Estimates, from a fitted model

Columns: ML-estimated band gap [eV]; ML-estimated formation enthalpy [eV/atom]; ML-estimated highest phonon frequency [cm⁻¹]; ML-estimated average volume per atom [Å^3]
TmBi2Se4Cl: 0.94 -1.0 203 26.6
monoclinic RbHgBiS3 (rubidium mercury bismuth sulfide) (C2/c): 1.88 -0.62 329 28.0
Ba3Sm2(PS4)4: 3.28 -1.4 581 25.0
CsSnBr2.84Cl0.16: 1.85 -1.4 116 38.4
RbCe2Br7: 3.54 -2.2 182 33.6
Ti0.96Zr0.04O2 (titanium zirconium oxide): 3.19 -3.3 829 10.73
Ag6N0.03P0.97S5Br: 1.97 -0.26 529 21.3
YbPSe4: 1.51 -0.9 428 26.1
Fe2.74In0.02Al0.08O4: 2.15 -1.7 667 10.18
hexagonal CsLuSe2 (cesium lutetium selenide) (P63/mmc): 3.11 -1.9 185 31.0
In1.95Cu0.14S2.86 (indium copper sulfide): 1.90 -0.70 360 23.2
BaAg2GeSe3Te: 1.39 -0.77 275 27.8
K2Hg3S4: 2.53 -0.68 335 26.3
Ba5Cd2Ga2As4Se16: 1.91 -1.1 301 29.0
Ta0.64Hf0.5N0.5O1.36: 1.21 -2.7 760 11.53
Sr0.7La1.3MnO4 (strontium lanthanum manganese oxide): 1.59 -3.1 652 13.61